# Surrogate-model predictions for materials that may not exist

With ML-r2SCAN+rVV10 with HSE06 band edges, we obtain for the Pt6Si5(001)/CuPN2(110) contact, fit 3 (remark: this method failed a lab check) an electron barrier of 2.08 eV.
With ML-r2SCAN+rVV10 with HSE06 band edges, we obtain for the Mo2N(100)/cubic CsPbBr3(100) contact (remark: this method failed a lab check) an electron barrier of 0.15 eV.
With ML-r2SCAN+rVV10 with HSE06 band edges, we obtain for I41md TaP(001) on Ibam Ba2ZnSb2(010) (remark: this method failed a lab check) an electron barrier of 0.11 eV.
With ML-r2SCAN+rVV10 with HSE06 band edges, we obtain for the Mo(110)/LaAsTe(001) contact (remark: this method failed a lab check) an electron barrier of 0.03 eV.
With ML-r2SCAN+rVV10 with HSE06 band edges, we obtain for Im-3m W(100) on P4/nmm NdOBr(001) (remark: this method failed a lab check; 4f levels left out) an electron barrier of 1.31 eV.
With ML-r2SCAN+rVV10 with HSE06 band edges, we obtain for the RuO2(100)/CaAl4O7(100) contact (remark: this method failed a lab check) an electron barrier of 3.56 eV.
Calculations on the TiB2(10-11)/InVO4(001) contact, fit 2 with ML-r2SCAN+rVV10 with HSE06 band edges (remark: this method failed a lab check) yield an electron barrier of 0.99 eV.
Calculations on the Nb(100)/SrWO4(001) contact with ML-r2SCAN+rVV10 with HSE06 band edges (remark: this method failed a lab check) yield an electron barrier of 0.96 eV.